Surrogate-model predictions

the half-Heusler ZrCoBi(100)/tetragonal GeO2(100) interface was studied in ML-predicted r2SCAN+rVV10, where its W_sep equals 2.02 J m⁻².

Within ML-predicted r2SCAN+rVV10, the hexagonal Zn(0001)/trigonal HfS2(0001) interface (remark: this method failed a lab check: work of separation) is found to have a W_sep of 0.44 J m⁻².

Within ML-predicted r2SCAN+rVV10, the TiAl3-type NbGa3(001)/matlockite-type BaHCl(001) interface (remark: this method failed a lab check: work of separation) is found to have a W_sep of 0.47 J m⁻².

the interface between Au(111) and HfSi(111) was studied in ML-predicted r2SCAN+rVV10 (remark: this method has passed no lab check, and failed one on pairs that react), where its W_sep equals 2.78 J m⁻².

Pm-3m PrCd(100) on P-3m1 CaCd2Sb2(0001) was studied in ML-predicted r2SCAN+rVV10 (remark: this method failed a lab check: work of separation), where its W_sep equals 1.71 J m⁻².

Within ML-predicted r2SCAN+rVV10, Fm-3m TaN(100) on Pm-3m RuAl(100) is found to have a W_sep of 5.59 J m⁻².

Within ML-predicted r2SCAN+rVV10, the body-centered cubic Ta(100)/orthorhombic CaCl2(100) interface (remark: this method failed a lab check: work of separation) is found to have a W_sep of 0.63 J m⁻².

the hexagonal Dy(10-10)/P-Ti3AlC(110) interface was studied in ML-predicted r2SCAN+rVV10, where its W_sep equals 3.17 J m⁻².

Pm-3m YMg(110) on Pa-3 MgSe2(110) was studied in ML-predicted r2SCAN+rVV10 (remark: this method failed a lab check: work of separation), where its W_sep equals 2.89 J m⁻².

Within ML-predicted r2SCAN+rVV10, the cubic Ca(111)/trigonal SnSe2(0001) interface (remark: this method failed a lab check: work of separation) is found to have a W_sep of 2.88 J m⁻².

the tetragonal ZnP2(001)/cubic SrSe(100) interface was studied in ML-predicted r2SCAN+rVV10, where its W_sep equals 0.4 J m⁻².

Within ML-predicted r2SCAN+rVV10, the interface between Pd(001) and α-cristobalite-type SiO2(101) (remark: this method failed a lab check: a work of adhesion's change between two substrates) is found to have a W_sep of 0.37 J m⁻².

Within ML-predicted r2SCAN+rVV10, Pm-3m HoHg(100) on P-62m TaN(10-10) is found to have a W_sep of 3.97 J m⁻².

the cubic AlP(110)/orthorhombic SrZnO2(101) interface was studied in ML-predicted r2SCAN+rVV10, where its W_sep equals 1.31 J m⁻².

Fm-3m YSb(100) on I41/amd Sn(100) was studied in ML-predicted r2SCAN+rVV10, where its W_sep equals 0.81 J m⁻².

Within ML-predicted r2SCAN+rVV10, the cubic SrPd2(110)/hexagonal WC(10-11) interface is found to have a W_sep of 3.39 J m⁻².

the interface between Ti(0001) and W5Si3(101) was studied in ML-predicted r2SCAN+rVV10 (remark: this method has passed no lab check, and failed one on pairs that react), where its W_sep equals 4.91 J m⁻².

the rhombohedral B(10-11)/tetragonal TeO2(101) interface was studied in ML-predicted r2SCAN+rVV10, where its W_sep equals 3.06 J m⁻².

Within ML-predicted r2SCAN+rVV10, the cubic Rb2PtCl6(111)/rhombohedral RbSmO2(0001) interface is found to have a W_sep of 0.52 J m⁻².

the cubic Laves phase LuIr2(111)/β-Co(111) interface was studied in ML-predicted r2SCAN+rVV10, where its W_sep equals 3.81 J m⁻².

the CsCl-type VTc(110)/trigonal SiO2(10-11) interface was studied in ML-predicted r2SCAN+rVV10 (remark: this method failed a lab check: work of separation), where its W_sep equals 2.56 J m⁻².

Pmmn CuTe(001) on P-6m2 WN(10-10) was studied in ML-predicted r2SCAN+rVV10, where its W_sep equals 0.49 J m⁻².

Within ML-predicted r2SCAN+rVV10, the orthorhombic MgGeN2(100)/orthorhombic BiTaO4(110) interface is found to have a W_sep of 1.75 J m⁻².

the tetragonal AgIn5Se8(001)/cubic InAs(100) interface was studied in ML-predicted r2SCAN+rVV10, where its W_sep equals 0.63 J m⁻².

Within ML-predicted r2SCAN+rVV10, the rutile-type IrO2(100)/high-temperature BaSiO3(001) interface (remark: this method failed a lab check: work of separation) is found to have a W_sep of 1.33 J m⁻².

Within ML-predicted r2SCAN+rVV10, Ce(111) on ZrSi2(001) (C49 structure) (remark: this method has passed no lab check, and failed one on pairs that react) is found to have a W_sep of 2.8 J m⁻².

La(001) on Ta3N5(110) (pseudobrookite structure) was studied in ML-predicted r2SCAN+rVV10 (remark: this method failed its lab check), where its W_sep equals 2.14 J m⁻².

Within ML-predicted r2SCAN+rVV10, the B2 TbZn(100)/rutile-type IrO2(110) interface is found to have a W_sep of 5.52 J m⁻².

the interface between CoAl(110) and VB(111) was studied in ML-predicted r2SCAN+rVV10 (remark: this method has passed no lab check, and failed one on pairs that react), where its W_sep equals 4.55 J m⁻².

Within ML-predicted r2SCAN+rVV10, Fm-3m Ag(100) on Pnma Ca2Si(001) (remark: this method failed a lab check: work of separation) is found to have a W_sep of 1.5 J m⁻².

Within ML-predicted r2SCAN+rVV10, the monoclinic YTaO4(001)/monoclinic HfSe3(001) interface is found to have a W_sep of 0.29 J m⁻².

Within ML-predicted r2SCAN+rVV10, the hexagonal Ru(10-10)/rutile-type IrO2(100) interface is found to have a W_sep of 3.52 J m⁻².